Surrogate-model predictions

## hexagonal La2O3, complex of a S_O substitution and a N_i interstitial
ML-HSE06 results
fixed-charge binding energy (q = +5): 0.61 eV

## 4H-SiC, Ga on Si's site next to In on C's site
ML-HSE06 results
neutral complex dissociation energy: 1.71 eV

## m-HfO2, nearest-neighbor pair of a Cu_i interstitial and a Ti_Hf substitution
ML-predicted HSE06 results
binding energy (positive if they attract) (Ti_Hf(-1) + Cu_i(-1) → Ti_Hf–Cu_i(-2)): 0.27 eV

## θ-Al2O3, As on the O site next to substitutional Ga on the Al sublattice
surrogate HSE06 results
binding energy (positive if they attract) (between neutral defects): 0.2 eV